Au, isolated Mn impurity
functional: ML-DFT-r2SCAN
heat of solution from its element: -0.88 eV

Cu<sub>2</sub>ThS<sub>2</sub> in Fm-3m
functional: ML-PBEsol + SOC
phonon-limited resistivity at 300 K: 47 μΩ cm

ordered HfSi<sub>0.5</sub>Ge<sub>0.5</sub>O<sub>4</sub> in Amm2
functional: ML-DFT-r2SCAN
electronic permittivity by r2SCAN: 4.02

amorphous 33.3Y<sub>2</sub>O<sub>3</sub>·54.7SiO<sub>2</sub>·12MgO
functional: ML-DFT-HSE06
remark: a learned potential made the glass
estimated gap with tail states: 5.57 eV

CaHfO3/SrHfO3 on SrHfO3(001)
functional: an ML model of a dielectric-dependent hybrid + SOC
remark: this method failed a lab check
hole barrier from the first layer into the second: 0.11 eV

SnAu<sub>4</sub>Ag in C2
functional: ML-DFT-r2SCAN
plasma frequency: 6.03 eV

Co<sub>4</sub>MnTi<sub>5</sub>(101) slab in P4/mmm
functional: ML-DFT-r2SCAN
surface energy: 2.59 J/m2

Ga3AlP4 in I-42m, Si on Ga's site
functional: an ML model of the study of a defect (r2SCAN, against HSE06's band edges)
remark: further charges may be stable
defect's formation energy in mid-gap, under the growth that favours it: 0.12 eV

Pr7AlNb8O32 in C2
functional: ML-DFT-r2SCAN
formation energy: -3.35 eV/atom

Ir<sub>5</sub>CaGe<sub>2</sub>(121) slab in Immm
functional: ML-DFT-r2SCAN
work function: 4.60 eV

WO2 in P-6m2, Cr on W's site
functional: ML-r2SCAN with HSE06 band edges
remark: further charges may be stable
transition level above valence band (0/-1): 1.04 eV

Ra3Mg2NiSn2Ge4O18 in P-1
functional: ML-r2SCAN+U, with HSE06's ε∞
static dielectric constant: 9.8

Ta<sub>6</sub>Fe<sub>2</sub>Ra<sub>3</sub>O<sub>21</sub> in C2/c
functional: ML-r2SCAN+U
mean electron effective mass: 6.4 m_e

Nb<sub>5</sub>KO<sub>13</sub> in Pbcm
functional: ML-DFT-r2SCAN
static dielectric constant: 28.4

SnZnNa<sub>2</sub>O<sub>4</sub>(112) slab in I-4m2
functional: an ML model of the study of adsorption in HSE06 (starting from r2SCAN+rVV10's structures)
adsorption energy of S by HSE06: 0.41 eV

Cu<sub>3</sub>Ga<sub>3</sub>Be<sub>4</sub>Mg<sub>2</sub>Se<sub>12</sub> in P1
functional: ML-HSE06 with spin-orbit coupling
estimated band gap: 2.54 eV

Be<sub>2</sub>Li<sub>2</sub>RbH<sub>7</sub> in Pnma
functional: ML-DFT-r2SCAN
electronic permittivity by r2SCAN: 2.84

amorphous Ge<sub>32</sub>Si<sub>9</sub>Te<sub>26</sub>Se<sub>33</sub>
functional: ML-DFT-HSE06
remark: a learned potential made the glass
estimated gap without tail states: 1.68 eV

crystalline Zr electrode on Al<sub>2</sub>O<sub>3</sub>, with 7 O/nm² at the interface
functional: ML-DFT-r2SCAN
remark: a learned potential made the glass
unrelaxed work of separation: 2.43 J/m²

LaGaO<sub>3</sub>(100)/La(001) interface
functional: ML-r2SCAN+rVV10 with HSE06 band edges
electron barrier: 1.25 eV

amorphous Ge<sub>11</sub>Sb<sub>42</sub>Se<sub>47</sub>
functional: ML-r2SCAN with HSE06's shift
remark: a learned potential made the glass; this method failed a lab check
estimated Tauc gap: 0.80 eV

Im-3m Cr(110) on P63/mmc Ti(0001)
functional: ML-r2SCAN+rVV10
remark: this method failed a lab check
work of separation: 4.99 J/m²

amorphous 91.2SiO<sub>2</sub>·3.6B<sub>2</sub>O<sub>3</sub>·5.2CaO
functional: ML-r2SCAN+rVV10
remark: a learned potential made the glass
density: 2.24 g/cm³

BeKP in P6<sub>3</sub>/mmc
functional: ML-r2SCAN+rVV10
shear modulus: 39.3 GPa

Bi<sub>4</sub>As<sub>3</sub>Te in Pm
functional: ML-DFT-r2SCAN
phonon-limited resistivity at 300 K: 67 μΩ cm

amorphous Si<sub>50</sub>C<sub>34</sub>H<sub>16</sub> (at.%, mass density 1.760 g cm⁻³)
functional: ML-r2SCAN+rVV10
remark: a learned potential made the glass
formation energy: 0.27 eV/atom

Zn<sub>15</sub>SrS<sub>16</sub> in Pm, P at the S position
functional: ML-r2SCAN+rVV10 with HSE06 band edges
remark: further charges may be stable
transition level above valence band (+1/0): 0.46 eV

Ni<sub>5</sub>P<sub>6</sub>PoO<sub>24</sub> in R3
functional: ML-r2SCAN+U
hole mass: 12.7 m_e

Ti<sub>2</sub>Sc<sub>3</sub>FeO<sub>10</sub> in P2<sub>1</sub>
functional: ML-r2SCAN+U
bulk modulus: 199 GPa

I41/amd LuPO4(110) on Ia-3 Lu2O3(110)
functional: ML-r2SCAN+rVV10
remark: this method failed a lab check
work of separation: 1.40 J/m²

V<sub>3</sub>TiGaSe<sub>8</sub> in R3m
functional: ML-DFT-r2SCAN
mean electron effective mass: 1.64 m_e

As(01-12) contact to 1L ZrSe<sub>2</sub>
functional: ML-r2SCAN+rVV10 with HSE06 band edges
remark: this method failed a lab check
electron barrier: 0.23 eV